Rough figures, taken from calculations and perturbed at random.

If approximate r²SCAN (VASP, relaxed) is used for Al for Si in plane 2 (site 3, with 1 Ti and 4 Si as neighbours) at a contact of amorphous Ti0.62Si0.38 on Si, sample 1, the resulting E_seg (bulk → site) is -0.86 eV.
As for Sb_Si at the a-Ti0.50Si0.50/Si contact (sample 23, plane 1, site 2, neighbours: 3 Ti, 3 Si), the E_seg (bulk → site) with approximate r²SCAN (VASP, relaxed) comes out at -1.10 eV.
With exchange and correlation described by approximate r²SCAN (Ansatz, on VASP's structure), the E_seg (bulk → site) for Se for Ge in the film (site 2, with 2 Ni and 3 Ge as neighbours) at a contact of amorphous Ni0.50Ge0.50 on Ge, sample 3 is -1.6 eV.
In approximate r²SCAN (VASP, relaxed), the E_seg (bulk → site) associated with interstitial S in the amorphous film of an a-Ti0.62(Si,Ge)0.38/Si0.5Ge0.5 contact (site 1, 2 Ti, 3 Ge and 2 Si neighbors, sample 3) is -1.2 eV.
Our approximate HSE06 + spin-orbit coupling estimate of the E_seg (bulk → site) for the As-on-Si defect in atomic layer 4 (site 1, next to 4 Si atoms) of the Si/amorphous Mo0.33Si0.67 junction, sample 1 is about -0.5 eV.
System: sample 3 of the contact of amorphous Ti0.50(Si,Ge)0.50 on Si0.5Ge0.5 with Ge replaced by B at plane 3, site 3 (2 Ge and 2 Si neighbours); functional: approximate HSE06 + spin-orbit coupling; E_seg (bulk → site): -0.35 eV.
System: the S-on-Si defect in atomic layer 2 (site 1, next to 4 Si atoms) of the Si/amorphous Ti0.50Si0.50 junction, sample 19; functional: approximate HSE06 + spin-orbit coupling; E_seg (bulk → site): about -2.13 eV.
Note that the approximate r²SCAN (VASP, unrelaxed, k points: 4) E_seg (bulk → site) for the P-on-Si defect in atomic layer 4 (site 1, next to 4 Si atoms) of the Si/amorphous Ti0.33Si0.67 junction, sample 1 is -0.33 eV.
The E_seg (bulk → site) that approximate r²SCAN (VASP, unrelaxed) assigns to S for Si in plane 1 (site 7, with 4 Ti and 3 Si as neighbours) at a contact of amorphous Ti0.50Si0.50 on Si, wide sample 4 is -1.21 eV.
